Machine-learning estimates, not calculations

When substitutional B on the Si sublattice paired with Ru at a Si site in silicon is calculated with ML-predicted HSE06, the binding energy of the neutral pair is 1.3 eV.
We ran ML-predicted HSE06 on the Ag_C substitutional defect and P at a site normally held by Si on neighbouring sites in 4H-SiC and found that its energy lowering upon pairing, Ag_C(+1) + P_Si(+1) → Ag_C–P_Si(+2) is 0.47 eV.
We ran estimated HSE06 on an arsenic atom occupying an oxygen site next to a nickel atom at an interstitial site in monoclinic HfO2 and found that its binding energy (positive if they attract) (As_O(-1) + Ni_i(+1) → As_O–Ni_i(0)) is 0.99 eV.
We ran estimated HSE06 on Al on the Ga site paired with a Nb atom occupying a Ga site in wurtzite GaN and found that its neutral complex dissociation energy is 0.02 eV.
We ran ML-estimated HSE06 on a single Fe atom replacing Al directly beside the Cr_i defect in wurtzite AlN in P63mc and found that its energy released by the reaction Fe_Al(0) + Cr_i(+1) → Fe_Al–Cr_i(+1) is 0.96 eV.